Values estimated by a neural network for materials that may not exist (not simulated directly).

Crystal; Functional; Remark; Threshold-voltage change (ΔVTH) [V]
amorphous SiO₂/HfO₂ with a mixed-oxide dipole layer (75% Ho, 25% Al); ML-DFT (r2SCAN); "a learned potential made the glass; this method failed a lab check; the HfO2 is largely crystalline"; -0.263
amorphous SiO2/HfO2 with an oxide layer of 75% Li and 25% Sr; ML-DFT (r2SCAN); "a learned potential made the glass; this method failed a lab check; the HfO2 is largely crystalline"; -0.965
amorphous SiO₂/HfO₂ with a mixed-oxide dipole layer (50% Ca, 50% Sm); ML-DFT (r2SCAN); "a learned potential made the glass; this method failed a lab check; the HfO2 is largely crystalline"; -0.722
amorphous SiO2/HfO2 with an oxide layer of 50% Dy and 50% Tm, at 10.9×10¹⁴ cations/cm²; ML-DFT (r2SCAN); "a learned potential made the glass; this method failed a lab check; the HfO2 is largely crystalline"; -0.316
amorphous SiO₂/HfO₂ with a mixed-oxide dipole layer (75% Ba, 25% Sn); ML-DFT (r2SCAN); "a learned potential made the glass; this method failed a lab check; the HfO2 is largely crystalline"; -1.099
amorphous SiO₂/HfO₂ with a mixed-oxide dipole layer (75% Tb, 25% Nb); ML-DFT (r2SCAN); "a learned potential made the glass; this method failed a lab check; the HfO2 is largely crystalline"; -0.285
amorphous SiO₂/HfO₂ with a mixed-oxide dipole layer (75% Sc, 25% Ga); ML-DFT (r2SCAN); "a learned potential made the glass; this method failed a lab check; the HfO2 is largely crystalline"; -0.092
amorphous SiO₂/HfO₂ with a mixed-oxide dipole layer (75% Sr, 25% Pm); ML-DFT (r2SCAN); "a learned potential made the glass; this method failed a lab check; the HfO2 is largely crystalline"; -1.038
amorphous SiO2/HfO2 with an oxide layer of 75% P and 25% Sc; ML-DFT (r2SCAN); "a learned potential made the glass; this method failed a lab check; the HfO2 is largely crystalline"; -0.395
amorphous SiO₂/HfO₂ with a mixed-oxide dipole layer (75% Po, 25% Li); ML-DFT (r2SCAN); "a learned potential made the glass; this method failed a lab check; the HfO2 is largely crystalline"; -0.943
amorphous SiO₂/HfO₂ with a mixed-oxide dipole layer (75% Sc, 25% Ge); ML-DFT (r2SCAN); "a learned potential made the glass; this method failed a lab check; the HfO2 is largely crystalline"; -0.119
amorphous SiO₂/HfO₂ with a mixed-oxide dipole layer (75% Tl, 25% Sc); ML-DFT (r2SCAN); "a learned potential made the glass; this method failed a lab check; the HfO2 is largely crystalline"; -1.001
amorphous SiO₂/HfO₂ with a mixed-oxide dipole layer (75% Cs, 25% Sr); ML-DFT (r2SCAN); "a learned potential made the glass; this method failed a lab check; the HfO2 is largely crystalline"; -2.056
amorphous SiO2/HfO2 with an oxide layer of Tm, at 3.6×10¹⁴ cations/cm²; ML-DFT (r2SCAN); "a learned potential made the glass; this method failed a lab check; the HfO2 is largely crystalline"; -0.244
amorphous SiO₂/HfO₂ with a mixed-oxide dipole layer (50% In, 50% Sr); ML-DFT (r2SCAN); "a learned potential made the glass; this method failed a lab check; the HfO2 is largely crystalline"; -0.776
amorphous SiO2/HfO2 with an oxide layer of 50% La and 50% Na, at 10.9×10¹⁴ cations/cm²; ML-DFT (r2SCAN); "a learned potential made the glass; this method failed a lab check; the HfO2 is largely crystalline"; -1.200
amorphous SiO₂/HfO₂ with a mixed-oxide dipole layer (50% Al, 50% U); ML-DFT (r2SCAN); "a learned potential made the glass; this method failed a lab check; the HfO2 is largely crystalline"; -0.010
amorphous SiO₂/HfO₂ with a mixed-oxide dipole layer (50% Mg, 50% Yb); ML-DFT (r2SCAN); "a learned potential made the glass; this method failed a lab check; the HfO2 is largely crystalline"; -0.306
amorphous SiO₂/HfO₂ with a mixed-oxide dipole layer (75% V, 25% Y); ML-DFT (r2SCAN); "a learned potential made the glass; this method failed a lab check; the HfO2 is largely crystalline"; -0.224
a-SiO₂/MoO_x/a-HfO₂ (10.9×10¹⁴ Mo atoms/cm² in the interlayer); ML-DFT (r2SCAN); "a learned potential made the glass; this method failed a lab check; the HfO2 is largely crystalline"; -0.245
amorphous SiO₂/HfO₂ with a mixed-oxide dipole layer (50% Ce, 50% Ti); ML-DFT (r2SCAN); "a learned potential made the glass; this method failed a lab check; the HfO2 is largely crystalline"; -0.388
amorphous SiO2/HfO2 with an oxide layer of 75% Ce and 25% Li; ML-DFT (r2SCAN); "a learned potential made the glass; this method failed a lab check; the HfO2 is largely crystalline"; -0.605
amorphous SiO2/HfO2 with an oxide layer of 50% Gd and 50% Yb; ML-DFT (r2SCAN); "a learned potential made the glass; this method failed a lab check; the HfO2 is largely crystalline"; -0.374
amorphous SiO₂/HfO₂ with a mixed-oxide dipole layer (75% Rb, 25% Ca); ML-DFT (r2SCAN); "a learned potential made the glass; this method failed a lab check; the HfO2 is largely crystalline"; -1.921
amorphous SiO₂/HfO₂ with a mixed-oxide dipole layer (75% Ta, 25% Be); ML-DFT (r2SCAN); "a learned potential made the glass; this method failed a lab check; the HfO2 is largely crystalline"; -0.067
amorphous SiO₂/HfO₂ with a mixed-oxide dipole layer (50% Sm, 50% Sr); ML-DFT (r2SCAN); "a learned potential made the glass; this method failed a lab check; the HfO2 is largely crystalline"; -0.892
amorphous SiO₂/HfO₂ with a mixed-oxide dipole layer (75% Be, 25% B); ML-DFT (r2SCAN); "a learned potential made the glass; this method failed a lab check; the HfO2 is largely crystalline"; 0.077
amorphous SiO₂/HfO₂ with a mixed-oxide dipole layer (75% V, 25% Ba); ML-DFT (r2SCAN); "a learned potential made the glass; this method failed a lab check; the HfO2 is largely crystalline"; -0.594
amorphous SiO2/HfO2 with an oxide layer of 50% Ce and 50% Sc; ML-DFT (r2SCAN); "a learned potential made the glass; this method failed a lab check; the HfO2 is largely crystalline"; -0.382
amorphous SiO₂/HfO₂ with a mixed-oxide dipole layer (75% Te, 25% La); ML-DFT (r2SCAN); "a learned potential made the glass; this method failed a lab check; the HfO2 is largely crystalline"; -0.728
amorphous SiO₂/HfO₂ with a mixed-oxide dipole layer (75% U, 25% Al); ML-DFT (r2SCAN); "a learned potential made the glass; this method failed a lab check; the HfO2 is largely crystalline"; -0.115
amorphous SiO₂/HfO₂ with a mixed-oxide dipole layer (50% Cs, 50% Ga); ML-DFT (r2SCAN); "a learned potential made the glass; this method failed a lab check; the HfO2 is largely crystalline"; -1.073